Calculated results with some random noise added

When gold interstitial migration in beryllium oxide BeO (space group P6_3mc) (wurtzite, singly positive) is calculated with approximate r2SCAN, the barrier to migration along the (0 0 1) plane is 0.99 eV.
We ran approximate r2SCAN on silicon interstitial migration in GeO2 (space group P4_2/mnm) (rutile, doubly positive) (remark: At the lowest form or the saddle a carrier is only weakly bound, and spreads over much of the supercell) and found that its Em along [0 0 1] is 1.61 eV.
We ran approximate r2SCAN on diffusion of the Na_Ca-V_Ca complex in calcium fluoride CaF2 (space group Fm-3m) (fluorite-type, triply negative) (remark: The guest and the vacancy have formal charges of one sign, so they may repel, and be kept together only by the definition) and found that its migration energy (Em) for three-dimensional transport is 1.9 eV.
When Cr migration by the interstitial mechanism in MoS2 (space group P63/mmc) (bulk 2H, charge +1, unpaired electrons: 5) is calculated with approximate r2SCAN, the barrier to migration along the (0 0 1) plane is 0.43 eV.
When germanium interstitial migration in tungsten selenide WSe2 (space group P6_3/mmc) (bulk 2H, doubly positive) is calculated with approximate r2SCAN (remark: r2SCAN's barrier changed by -0.14 eV from the smaller supercell to the larger, so it may not be converged in the cell's size), the barrier to migration along the (0 0 1) plane is 0.78 eV.
When diffusion of the Ga_Co-V_Co complex in Co (space group P6_3/mmc) (hcp) is calculated with approximate r2SCAN, the migration energy (Em) for three-dimensional transport is 0.75 eV.
When Ta migration by the interstitial mechanism in HfSiO4 (space group I41/amd) (zircon-type, charge +2, unpaired electrons: 1) is calculated with approximate HSE06, the Em along [0 0 1] is 0.21 eV.
When germanium interstitial migration in CSi (space group F-43m) (3C, net charge 0) is calculated with approximate r2SCAN, the migration energy (Em) for three-dimensional transport is 1.95 eV.
When Ga migration by the interstitial mechanism in BN (space group F-43m) (zinc-blende, charge +1) is calculated with approximate r2SCAN, the migration energy (Em) for three-dimensional transport is 5.77 eV.
We ran approximate r2SCAN on phosphorus interstitial migration in gallium arsenide GaAs (space group F-43m) (zinc-blende, singly positive) and found that its migration energy (Em) for three-dimensional transport is 0.52 eV.
We ran approximate r2SCAN on Au migration by the vacancy mechanism in Ni (space group Fm-3m) (fcc, on Ni's site, paired with a vacancy of Ni) and found that its migration energy (Em) for three-dimensional transport is 0.93 eV.
When diffusion of the P_Te-V_Te complex in zinc telluride ZnTe (space group F-43m) (zinc-blende, singly negative) is calculated with approximate HSE06, the migration energy (Em) for three-dimensional transport is 2.46 eV.
When magnesium interstitial migration in tin oxide SnO2 (space group P4_2/mnm) (rutile, doubly positive) is calculated with approximate HSE06, the Em along [0 0 1] is 0.42 eV.
We ran approximate HSE06 on diffusion of the Ca_La-V_La complex in lanthanum oxide La2O3 (space group P-3m1) (hexagonal, net charge -4) (remark: The guest and the vacancy have formal charges of one sign, so they may repel, and be kept together only by the definition) and found that its barrier to migration along the (0 0 1) plane is 1.36 eV.
When tantalum interstitial migration in Ge (space group Fd-3m) (diamond-cubic, doubly positive, unpaired electrons: 3) is calculated with approximate r2SCAN, the migration energy (Em) for three-dimensional transport is 1.05 eV.
When tantalum interstitial migration in FOY (space group R-3m) (rhombohedral, doubly positive, unpaired electrons: 1) is calculated with approximate HSE06 (remark: In r2SCAN the search met a form with two or more host atoms on other elements' sites, 2.2 eV under the path's top), the barrier to migration along the (0 0 1) plane is 4.66 eV.
We ran approximate r2SCAN on titanium interstitial migration in hafnium oxide HfO2 (space group P2_1/c) (monoclinic, doubly positive) (remark: If the spin changes on the way, to 2 unpaired electrons, the barrier in r2SCAN could be as low as 2.66 eV; If the spin changes on the way, to 2 unpaired electrons, the barrier in HSE06 could be as low as 2.61 eV) and found that its Em along [1 0 1] is 3.19 eV.
When diffusion of the O_S-V_S complex in zinc sulfide ZnS (space group F-43m) (zinc-blende, net charge 0) is calculated with approximate r2SCAN, the migration energy (Em) for three-dimensional transport is 3.43 eV.
When diffusion of the Mg_Sc-V_Sc complex in scandium oxide Sc2O3 (space group Ia-3) (bixbyite, net charge -4) is calculated with approximate r2SCAN (remark: The guest and the vacancy have formal charges of one sign, so they may repel, and be kept together only by the definition), the migration energy (Em) for three-dimensional transport is 2.11 eV.
When ruthenium interstitial migration in tungsten sulfide WS2 (space group P6_3/mmc) (bulk 2H, net charge 0, unpaired electrons: 2) is calculated with approximate r2SCAN, the barrier to migration along the (0 0 1) plane is 0.96 eV.
We ran approximate r2SCAN on manganese interstitial migration in gallium phosphide GaP (space group F-43m) (zinc-blende, net charge 0, unpaired electrons: 3) and found that its migration energy (Em) for three-dimensional transport is 0.34 eV.